Rough figures, taken from calculations and perturbed at random.

Property: impurity transfer energy from bulk GaN to bulk AlN; system: interfacial Sc occupying Al or Ga lattice sites in the AlN/GaN(0001) heterostructure (2.85×10¹⁴ atoms/cm²); approximate r2SCAN value: about -0.14 eV.
We report the approximate r2SCAN partitioning energy (bulk Si₀.₅Ge₀.₅ minus bulk Si) for N in place of Ge or Si at the interface of Si0.5Ge0.5 on Si(001) (1.69×10¹⁴ per cm²) (remark: another sort of site lies lower; the alloy is an ordered stand-in) as about 0.05 eV.
Modelling substitutional Be on Ge or Si sites at the Si₀.₅Ge₀.₅/Si(110) interface (1.19×10¹⁴ atoms/cm²) (remark: the alloy is an ordered stand-in) with approximate r2SCAN, one finds that the partitioning energy (bulk Si₀.₅Ge₀.₅ minus bulk Si) is -0.76 eV.
Our approximate r2SCAN estimate of the impurity transfer energy from bulk GaAs to bulk Al₀.₅Ga₀.₅As for interfacial Mn occupying Al or Ga lattice sites in the Al₀.₅Ga₀.₅As/GaAs(001) heterostructure (1.56×10¹⁴ atoms/cm²) is about 0.2 eV.
The impurity transfer energy from bulk In₀.₅Ga₀.₅As to bulk In₀.₅Al₀.₅As that approximate r2SCAN assigns to Mg in place of Al, Ga or In at the interface of In0.5Al0.5As on In0.5Ga0.5As(001) (1.44×10¹⁴ per cm²) is about 0.14 eV.
In the case of interfacial Si occupying Al or Ga lattice sites in the AlAs/GaAs(001) heterostructure (1.56×10¹⁴ atoms/cm²), the impurity transfer energy from bulk GaAs to bulk AlAs from approximate HSE06 is 0.1 eV.
Applied to the copper interstitial defect at the interface formed by GaAs on the (110) face of germanium (1.46×10¹⁴ atoms/cm²) (remark: another sort of site lies lower), approximate r2SCAN gives the partitioning energy (bulk GaAs minus bulk Ge) as 0.2 eV.
Note on interfacial Ge occupying Al or Ga lattice sites in the Al₀.₅Ga₀.₅As/GaAs(001) heterostructure (1.56×10¹⁴ atoms/cm²): impurity transfer energy from bulk GaAs to bulk Al₀.₅Ga₀.₅As with approximate HSE06 is -0.1 eV.
For a system consisting of Ge on (001)-oriented Si₀.₂₅Ge₀.₇₅ with N occupying Ge or Si lattice sites at the interface (1.59×10¹⁴ atoms/cm²) (remark: another sort of site lies lower; the alloy is an ordered stand-in), the approximate r2SCAN E(solute in Ge) − E(solute in Si₀.₂₅Ge₀.₇₅) is about -0.01 eV.
The approximate r2SCAN functional places the impurity transfer energy from bulk GaAs to bulk In₀.₅Ga₀.₅P for B in place of Ga or In at the interface of In0.5Ga0.5P on GaAs(001) (1.56×10¹⁴ per cm²) at about -0.05 eV.
When Te substituting for As at the Al₀.₅Ga₀.₅As/GaAs(001) heterointerface (1.56×10¹⁴ atoms/cm²) is treated with approximate HSE06, the impurity transfer energy from bulk GaAs to bulk Al₀.₅Ga₀.₅As is 0.06 eV.
In the approximate HSE06 description of substitutional In on Ge or Si sites at the Si₀.₇₅Ge₀.₂₅/Si(001) interface (1.69×10¹⁴ atoms/cm²) (remark: the alloy is an ordered stand-in), the partitioning energy (bulk Si₀.₇₅Ge₀.₂₅ minus bulk Si) is -0.29 eV.
With exchange and correlation described by approximate r2SCAN, the impurity transfer energy from bulk In₀.₅Ga₀.₅P to bulk In₀.₅Al₀.₅P for Sb substituting for P at the In₀.₅Al₀.₅P/In₀.₅Ga₀.₅P(001) heterointerface (1.55×10¹⁴ atoms/cm²) is about 0.19 eV.
Within the approximate r2SCAN approximation, the transfer energy from bulk Si to bulk Ge for a substitutional Mg impurity (Ge or Si site) at the Ge-on-Si(110) interface (1.59×10¹⁴ atoms/cm²) takes the value about -1.06 eV.
The entry for substitutional Sn on Ge or Si sites at the Si₀.₅Ge₀.₅/Si(110) interface (1.19×10¹⁴ atoms/cm²) (remark: the alloy is an ordered stand-in) records the approximate r2SCAN partitioning energy (bulk Si₀.₅Ge₀.₅ minus bulk Si) as about -0.05 eV.
Checked the approximate HSE06 impurity transfer energy from bulk GaAs to bulk AlAs for Sn in place of Al or Ga at the interface of AlAs on GaAs(001) (1.56×10¹⁴ per cm²) and got about -0.2 eV.
Based on approximate r2SCAN, the impurity transfer energy from bulk GaAs to bulk Al₀.₂₅Ga₀.₇₅As for interfacial Sc occupying Al or Ga lattice sites in the Al₀.₂₅Ga₀.₇₅As/GaAs(001) heterostructure (1.56×10¹⁴ atoms/cm²) is estimated at -0.06 eV.
Here the E(solute in Ge) − E(solute in Si₀.₂₅Ge₀.₇₅) for Ge on (001)-oriented Si₀.₂₅Ge₀.₇₅ with Sb occupying Ge or Si lattice sites at the interface (1.59×10¹⁴ atoms/cm²) (remark: the alloy is an ordered stand-in) is given by approximate r2SCAN as about 0.09 eV.
